Surrogate-model predictions

When a Se(O)-V(O) pair in monoclinic HfO₂ (space group P2₁/c) is calculated with ML-estimated HSE, the binding energy of the complex (positive means attraction) for Se(O)⁺⁶ + V(O)⁺² ⇌ (Se(O)–V(O))⁺⁸ is -1.77 eV.
When a F(O)-Lu(In) pair in c-In₂O₃ is calculated with ML-HSE, the binding energy of the complex (positive means attraction) for F(O)⁺¹ + Lu(In)⁰ ⇌ (F(O)–Lu(In))⁺¹ is 0.06 eV.
When a Cl(O)-Ga(Ge) pair in rutile GeO₂ is calculated with estimated HSE, the binding energy of the complex (positive means attraction) for Cl(O)⁺¹ + Ga(Ge)⁻¹ ⇌ (Cl(O)–Ga(Ge))⁰ is 0.7 eV.
We ran estimated HSE on a F(O)-Cᵢ pair in antiferrodistortive SrTiO₃ and found that its binding energy of the complex (positive means attraction) for F(O)⁺¹ + Cᵢ⁺⁴ ⇌ (F(O)–Cᵢ)⁺⁵ is -0.12 eV.